Machine-learning estimates, not calculations

[ML-HSE06 hybrid DFT] monoclinic HfO2 (P21/c), Si on Hf's site next to Te on O's site: binding energy (positive if they attract) (Si_Hf(0) + Te_O(+4) → Si_Hf–Te_O(+4)) = 3.15 eV
[ML-HSE06 hybrid DFT] β-gallium oxide (C2/m, #12), Ti_Ga-H_i: binding energy (positive if they attract) (Fermi level at mid-gap) = -0.39 eV